{"compound": "C2/c LiTa3O8(110) on Pca21 PtGeSe(010)", "method": "ML-r2SCAN+rVV10", "remark": "this method failed a lab check", "W_sep [J/m2]": 0.43}